Machine-learning estimates, not calculations

| Compound | Symmetry | Case | Method | Result |
|---|---|---|---|---|
| 4H-SiC | - | Ti_Si-Zn_C pair | ML-predicted HSE | association energy (isolated defects minus complex) for neutral pair from neutral constituents 0.98 eV |
| zincblende GaAs | #216 | diffusion of interstitial W, q = 0 | surrogate HSE | migration barrier 1.35 eV |
| wurtzite ZnO | P63mc | Ag on Zn's site next to a vacancy of Zn | ML-HSE | association energy (isolated defects minus complex) for n-type limit, EF = Ec -0.77 eV |
| monoclinic ZrO2 | #14 | Be_Zr-Sb_Zr pair | estimated HSE | association energy (isolated defects minus complex) for Be_Zr⁻² + Sb_Zr⁻¹ -> (Be_Zr-Sb_Zr)⁻³ 0.1 eV |